# Estimates from a network trained on simulations for real and hypothetical materials

Compound; Space group; Functional; Hole density of states mass [m_e]
LaY3Sc4Se12; R3m; ML-r2SCAN+rVV10; 0.92
NiMo3(PO4)4; Pmn2_1; ML-r2SCAN+U; 6.3
Na3BaMg2BiSb2; Amm2; ML-r2SCAN+rVV10; 0.79
LaZn2PH4; I-42m; ML-r²SCAN; 0.80
NH4AlGeO4; Cc; ML-r²SCAN; 10.9
Na2Hf(OH)6; R-3; ML-r2SCAN+rVV10; 12.3
K3Na3CdCl8; R-3m; ML-r2SCAN+rVV10; 12.3
RbRa2Mg2F9; R3m; ML-r2SCAN+U; 17.4
RbAt5I6; C2/m; ML-r2SCAN+rVV10; 2.68
C19H15As2Si; P-1; ML-r2SCAN+rVV10; 6.4
CoSO4; I-4; ML-r2SCAN+U; 9.9
RbLi2Mg2F7; I4/mmm; ML-r²SCAN; 11.8
BaCaH4; Cmce; ML-r²SCAN; 1.06
Ba6Sr6Zr9Mo2O36; P-3m1; ML-r²SCAN; 4.6
Sr3Sn3O4F4; P2_1/m; ML-r2SCAN+rVV10; 2.21
NbW16O44; P1; ML-r2SCAN+U; 3.40
Cu3Fe2(MoS3)6; P21/c; ML-r²SCAN; 2.00
CsNa2Pb2Cl7; I4/mmm; ML-r2SCAN+rVV10; 0.89
Cr2Ge3O9; C2/c; ML-r²SCAN; 9.7
Ca2C; Fm-3m; ML-r²SCAN; 10.8
C18H17BrFNOTe; P2_1; ML-r2SCAN+rVV10; 8.4
SrGa2As2O7; Pnma; ML-r²SCAN; 9.4
SrMo2TiF8; P2/m; ML-r2SCAN+U+rVV10; 11.7
Cs2SnBr2F4; I4/mmm; ML-r2SCAN+rVV10; 8.0